## beryllium fluoride (10-11) on cubic germanium telluride (100), fit 2
ML-r²SCAN+rVV10 results
remark: this method failed a lab check
interface separation energy: 0.31 J/m²

## Pm-3n V3Si(100) on Pm-3m PbTiO3(100)
ML-r²SCAN+rVV10 results
remark: this method failed a lab check
interface separation energy: 2.98 J/m²

## I41/amd YSi2(103) on Pm-3m BaSnO3(110)
ML-r²SCAN+rVV10 results
remark: this method failed a lab check
interface separation energy: 1.87 J/m²

## Pn-3m Cu2O(110) on P-3m1 HfS2(0001)
ML-r²SCAN+rVV10 results
remark: this method failed a lab check
interface separation energy: 0.84 J/m²

## Fm-3m Co2FeSi(110) on Fd-3m LuRh2(100)
ML-r²SCAN+rVV10 results
remark: this method failed a lab check
interface separation energy: 3.76 J/m²

## boron arsenide (111)A on copper (110), fit 3
ML-r²SCAN+rVV10 results
remark: this method failed a lab check
interface separation energy: 2.66 J/m²

## Im-3m Na(100) on Pnma Pt3Ge2(001), fit 2
ML-r²SCAN+rVV10 results
remark: this method failed a lab check
interface separation energy: 1.59 J/m²

## Fm-3m MgO(100) on Pm-3m FeNi3(110)
ML-r²SCAN+rVV10 results
remark: this method failed a lab check
interface separation energy: 1.40 J/m²

## Pm-3m AuZn(111) on I4/mmm Y2BiO2(001), fit 2
ML-r²SCAN+rVV10 results
remark: this method failed a lab check
interface separation energy: 2.64 J/m²

## YCuS$_2$ (001) on beryllium sulfide (110)
ML-r²SCAN+rVV10 results
remark: this method failed a lab check
interface separation energy: 0.41 J/m²

## P63/mmc YSF(0001) on P-3m1 CaMg2Sb2(0001)
ML-r²SCAN+rVV10 results
remark: this method failed a lab check
interface separation energy: 0.91 J/m²

## platinum (100) on dysprosium chloride (001)
ML-r²SCAN+rVV10 results
remark: this method failed a lab check
interface separation energy: 0.62 J/m²

## V$_3$B$_2$ (100) on indium phosphide (100), fit 2
ML-r²SCAN+rVV10 results
remark: this method failed a lab check
interface separation energy: 3.71 J/m²

## V$_3$Sn (100) on nickel oxide (100)
ML-r²SCAN+rVV10 results
remark: this method failed a lab check
interface separation energy: 2.80 J/m²

## F-43m ScNiBi(110) on C2/m NbAs2(10-1)
ML-r²SCAN+rVV10 results
remark: this method failed a lab check
interface separation energy: 1.71 J/m²

## copper gallium telluride (110) on NaRhO$_2$ (10-14)
ML-r²SCAN+rVV10 results
remark: this method failed a lab check
interface separation energy: 0.83 J/m²